Surrogate-model predictions

{"formula": "monoclinic HfO2", "sg": "P21/c", "case": "Lu on Hf's site next to Sn on Hf's site", "xc": "ML-predicted hybrid DFT (HSE06)", "remark": "shallow levels aren't counted", "trap level Et − Ev (-1/0) [eV]": 0.58}
{"formula": "ordered Hf0.5Zr0.5O2", "sg": "#7", "case": "nearest-neighbor Sr_Zr–La_Hf pair, an ordered alloy", "xc": "ML-estimated hybrid DFT (HSE06)", "remark": "shallow levels aren't counted", "trap level Et − Ev (-3/-1) [eV]": 1.44}
{"formula": "wurtzite GaN", "sg": "P63mc", "case": "Ta on Ga's site next to interstitial H", "xc": "ML-hybrid DFT (HSE06)", "remark": "shallow levels aren't counted", "trap level Et − Ev (0/+1) [eV]": 2.78}
{"formula": "diamond cubic elemental silicon", "sg": "#227", "case": "nearest-neighbor Cr_i–P_Si pair", "xc": "ML-predicted hybrid DFT (HSE06)", "remark": "shallow levels aren't counted", "trap level Et − Ev (0/+1) [eV]": 1.11}
{"formula": "zinc-blende gallium(III) arsenide", "sg": "#216", "case": "nearest-neighbor Mg_Ga–Ga_As pair", "xc": "ML-estimated hybrid DFT (HSE06)", "remark": "shallow levels aren't counted", "trap level Et − Ev (-1/0) [eV]": 0.54}
{"formula": "monoclinic gallia", "case": "nearest-neighbor O_i–V_Ga pair", "xc": "ML-estimated hybrid DFT (HSE06)", "remark": "shallow levels aren't counted", "trap level Et − Ev (0/+1) [eV]": 1.58}
{"formula": "sinoite (disilicon dinitride oxide)", "case": "nearest-neighbor K_i–P_Si pair", "xc": "surrogate hybrid DFT (HSE06)", "remark": "shallow levels aren't counted", "trap level Et − Ev (-2/0) [eV]": 5.18}
{"formula": "alpha-Al2O3", "sg": "R-3c", "case": "Ga on Al's site next to Mo on Al's site", "xc": "ML-predicted hybrid DFT (HSE06)", "remark": "shallow levels aren't counted", "trap level Et − Ev (-1/0) [eV]": 6.22}
{"formula": "cubic Sc2O3", "sg": "Ia-3", "case": "Lu on Sc's site next to N on O's site", "xc": "ML-hybrid DFT (HSE06)", "remark": "shallow levels aren't counted", "trap level Et − Ev (+2/+4) [eV]": 1.28}
{"formula": "4H-carborundum", "case": "nearest-neighbor K_i–F_i pair", "xc": "ML-estimated hybrid DFT (HSE06)", "remark": "shallow levels aren't counted", "trap level Et − Ev (0/+2) [eV]": 0.55}
{"formula": "zinc-blende InP", "sg": "F-43m", "case": "Al on In's site next to interstitial vanadium (V, which isn't a vacancy)", "xc": "estimated hybrid DFT (HSE06)", "remark": "shallow levels aren't counted", "trap level Et − Ev (+2/+3) [eV]": 0.35}
{"formula": "wurtzite aluminium nitride", "sg": "#186", "case": "nearest-neighbor Ni_i–C_N pair", "xc": "surrogate hybrid DFT (HSE06)", "remark": "shallow levels aren't counted", "trap level Et − Ev (0/+1) [eV]": 2.08}
{"formula": "cuprite dicopper oxide", "case": "nearest-neighbor C_i–Cl_O pair", "xc": "ML-hybrid DFT (HSE06)", "remark": "shallow levels aren't counted", "trap level Et − Ev (0/+1) [eV]": 0.94}
{"formula": "anatase titania", "case": "nearest-neighbor N_O–In_Ti pair", "xc": "surrogate hybrid DFT (HSE06)", "remark": "shallow levels aren't counted", "trap level Et − Ev (-2/+4) [eV]": 2.25}
{"formula": "alpha-quartz GeO2", "sg": "P3121", "case": "Cl on O's site next to interstitial H", "xc": "surrogate hybrid DFT (HSE06)", "remark": "shallow levels aren't counted", "trap level Et − Ev (0/+2) [eV]": 3.66}
{"formula": "baddeleyite (zirconium oxide)", "case": "nearest-neighbor Ni_i–Mn_i pair", "xc": "ML-estimated hybrid DFT (HSE06)", "remark": "shallow levels aren't counted", "trap level Et − Ev (-2/-1) [eV]": 5.18}
{"formula": "carbon", "sg": "#227", "case": "nearest-neighbor K_i–C_i pair", "xc": "surrogate hybrid DFT (HSE06)", "remark": "shallow levels aren't counted", "trap level Et − Ev (-1/0) [eV]": 3.58}
{"formula": "wurtzite BeO", "sg": "P63mc", "case": "Be on O's site next to Zn on Be's site", "xc": "ML-estimated hybrid DFT (HSE06)", "remark": "shallow levels aren't counted", "trap level Et − Ev (-2/-1) [eV]": 5.92}
{"formula": "rhombohedral lanthanum aluminum oxide", "sg": "#167", "case": "nearest-neighbor Ca_Al–Be_Al pair", "xc": "estimated hybrid DFT (HSE06)", "remark": "shallow levels aren't counted", "trap level Et − Ev (0/+1) [eV]": 0.6}
{"formula": "rock-salt magnesia", "case": "nearest-neighbor N_i–Ga_Mg pair", "xc": "ML-predicted hybrid DFT (HSE06)", "remark": "shallow levels aren't counted", "trap level Et − Ev (+2/+3) [eV]": 0.66}
{"formula": "β-trisilicon tetranitride", "case": "nearest-neighbor V_N–Li_Si pair", "xc": "ML-estimated hybrid DFT (HSE06)", "remark": "shallow levels aren't counted", "trap level Et − Ev (0/+1) [eV]": 0.86}
{"formula": "hexagonal La2O3", "sg": "P-3m1", "case": "As on O's site next to Cu on La's site", "xc": "surrogate hybrid DFT (HSE06)", "remark": "shallow levels aren't counted", "trap level Et − Ev (-2/-1) [eV]": 2.9}
{"formula": "h-BN", "sg": "P63/mmc", "case": "Mo on B's site next to interstitial Na", "xc": "ML-predicted hybrid DFT (HSE06)", "remark": "shallow levels aren't counted", "trap level Et − Ev (-2/-1) [eV]": 5.51}
{"formula": "hafnon (hafnium orthosilicate)", "case": "nearest-neighbor Ti_Hf–Lu_Si pair", "xc": "ML-estimated hybrid DFT (HSE06)", "remark": "shallow levels aren't counted", "trap level Et − Ev (+1/+2) [eV]": 0.14}